Estimated by a model fitted to DFT

ML-predicted r²SCAN+rVV10 predicts that BaMoO₃(111) (Pm-3m) grown on SiGe(110) (F-43m) (remark: this method failed a lab check: work of separation) has a W_sep of 2.76 J/m².

ML-predicted r²SCAN+rVV10 predicts that LaPb₃(110) (Pm-3m) grown on GeTe(11-20) (R3m) (remark: this method failed a lab check: work of separation) has a W_sep of 0.93 J/m².

ML-predicted r²SCAN+rVV10 predicts that TaS₂(0001) (P6₃/mmc) grown on CaSe(100) (Fm-3m) (remark: this method failed a lab check: work of separation) has a W_sep of 0.42 J/m².

ML-predicted r²SCAN+rVV10 predicts that WSi₂(001) (I4/mmm) grown on Sc₂Si₂O₇(110) (C2/m) (remark: this method failed a lab check: work of separation) has a W_sep of 1.27 J/m².

ML-predicted r²SCAN+rVV10 gives Cu₂SnTe₃(101) (Imm2) grown on LuMg(100) (Pm-3m) a W_sep of 2.57 J/m².

ML-predicted r²SCAN+rVV10 predicts that TaN(11-20) (P-6m2) grown on YbHg(111) (Pm-3m) has a W_sep of 2.39 J/m².

ML-predicted r²SCAN+rVV10 predicts that Ag(111) (Fm-3m) grown on KBrO₃(11-20) (R3m) (remark: this method failed a lab check: work of separation) has a W_sep of 0.63 J/m².

ML-predicted r²SCAN+rVV10 gives a V(110)/CeO₂(111) stack (remark: this method failed a lab check: a work of adhesion's change between two substrates) a W_sep of 3.47 J/m².

ML-predicted r²SCAN+rVV10 gives Pm-3m MgAg(110) on Fm-3m Na2S(111) (remark: this method failed a lab check: work of separation) a W_sep of 0.41 J/m².

ML-predicted r²SCAN+rVV10 gives SrHCl(001) (P4/nmm) grown on CdS(100) (F-43m) a W_sep of 0.59 J/m².

ML-predicted r²SCAN+rVV10 predicts that P-6m2 WC(10-10) on R-3m Bi(01-12) has a W_sep of 1.6 J/m².

ML-predicted r²SCAN+rVV10 gives Zr(0001) (P6₃/mmc) grown on VTc(111) (Pm-3m) a W_sep of 4.72 J/m².

ML-predicted r²SCAN+rVV10 predicts that a CuAu(101)/Mo-terminated Mo₃Si(001) stack (remark: this method has passed no lab check, and failed one on pairs that react) has a W_sep of 3.17 J/m².

ML-predicted r²SCAN+rVV10 predicts that I41/amd Sn(101) on Pbam Y4C5(010) has a W_sep of 2.16 J/m².

ML-predicted r²SCAN+rVV10 predicts that PrMg₂(100) (Fd-3m) grown on YAg(110) (Pm-3m) has a W_sep of 1.89 J/m².

ML-predicted r²SCAN+rVV10 gives TiGe₂(111) (Fddd) grown on TmAu(110) (Pm-3m) a W_sep of 2.26 J/m².

ML-predicted r²SCAN+rVV10 gives BaNbO₃(110) (Pm-3m) grown on AlF₃(10-14) (R-3c) (remark: this method failed a lab check: work of separation) a W_sep of 1.52 J/m².

ML-predicted r²SCAN+rVV10 predicts that a Cu₃Au(111)/Ti-terminated Ti₃SiC₂(0001) stack (remark: this method has passed no lab check, and failed one on pairs that react) has a W_sep of 4.05 J/m².

ML-predicted r²SCAN+rVV10 predicts that Im-3 IrAs3(100) on C2/m Ga2O3(100) has a W_sep of 0.35 J/m².

ML-predicted r²SCAN+rVV10 gives BaSiO₃(001) (P2₁2₁2₁) grown on AgScSe₂(10-12) (P-3m1) a W_sep of 0.92 J/m².

ML-predicted r²SCAN+rVV10 gives R3m RbIO3(11-20) on F-43m BN(110) a W_sep of 1.27 J/m².

ML-predicted r²SCAN+rVV10 predicts that RuO₂(100) (P4₂/mnm) grown on CdF₂(110) (Fm-3m) (remark: this method failed a lab check: work of separation) has a W_sep of 1.09 J/m².

ML-predicted r²SCAN+rVV10 gives Cu₃Au(100) (Pm-3m) grown on GaSb(100) (F-43m) (remark: this method failed a lab check: work of separation) a W_sep of 2.02 J/m².

ML-predicted r²SCAN+rVV10 gives HoTe(100) (Fm-3m) grown on SiS₂(010) (Ibam) (remark: this method failed a lab check: work of separation) a W_sep of 0.4 J/m².